# Machine-learning estimates for known or invented materials

Q: What does ML-DFT (r2SCAN) give for In2(FTaO3)3 [P63/m]?
A: The energy separation between the two lowest conduction bands is 0.14 eV.

Q: What does ML-r²SCAN+U and HSE06 give for GaMg₂BiO₆ [R3]?
A: The frequency of the highest polar LO mode is 672 cm⁻¹.